Machine-learning estimates, not calculations

compound & symmetry & case & theory & remark & result \\
\hline
anatase TiO2 & No. 141 & Ti-vacancy-assisted migration of Ti-site Y, -5 charge state & ML-r²SCAN & - & migration barrier 2.22 eV \\
diamond-cubic Ge & Fd-3m & Ga on Ge's site next to interstitial O & ML-HSE06 & - & pairing energy (> 0 is attractive) for n-type limit, EF = Ec 0.12 eV \\
monoclinic HfO2 & No. 14 & Li–C defect pair (LiHf–CO) & ML-HSE06 & - & pairing energy (> 0 is attractive) for (C_O–Li_Hf)⁻⁵ from C_O⁻² + Li_Hf⁻³ -1.92 eV \\
4H-SiC & No. 186 & Ti–Au defect pair (TiSi–AuSi) & surrogate HSE06 & - & pairing energy (> 0 is attractive) for (Au_Si–Ti_Si)⁻² from Au_Si⁻² + Ti_Si⁰ 0.32 eV \\
diamond cubic Si & Fd-3m & Pt on Si's site next to interstitial Fe & surrogate HSE06 & - & pairing energy (> 0 is attractive) for (Pt_Si–Fe_i)⁰ from Pt_Si⁰ + Fe_i⁰ 0.99 eV \\
rutile GeO2 & - & Sc–Ga defect pair (ScGe–GaGe) & ML-HSE06 & - & pairing energy (> 0 is attractive) for (Ga_Ge–Sc_Ge)⁻² from Ga_Ge⁻¹ + Sc_Ge⁻¹ -0.41 eV \\
cubic diamond (C) & - & F–Se defect pair (F_i–Se_C) & ML-estimated HSE06 & - & pairing energy (> 0 is attractive) for neutral pair from neutral constituents 4.94 eV \\
monoclinic ZrO2 & P21/c & La on Zr's site next to Mn on Zr's site & surrogate HSE06 & shallow levels aren't counted & (-2/-3) defect level above the top of the valence band 3.19 eV \\
cuprite (Cu2O) & - & Cr–Na defect pair (Cr_i–Na_Cu) & ML-predicted HSE06 & - & pairing energy (> 0 is attractive) for (Na_Cu–Cr_i)⁺² from Na_Cu⁰ + Cr_i⁺² 0.28 eV \\
zinc blende GaP & No. 216 & diffusion of interstitial Hf, +1 charge state & ML-estimated HSE06 & - & migration barrier 1.82 eV \\
ordered ferroelectric Hf0.5Zr0.5O2 & No. 7 & diffusion of interstitial B, +1 charge state & ML-estimated r²SCAN & - & migration barrier 1.24 eV \\
fluorite CaF2 & - & Ca–Si defect pair (Ca_i–Si_Ca) & surrogate HSE06 & - & pairing energy (> 0 is attractive) for (Si_Ca–Ca_i)⁺² from Si_Ca⁰ + Ca_i⁺² 1.08 eV \\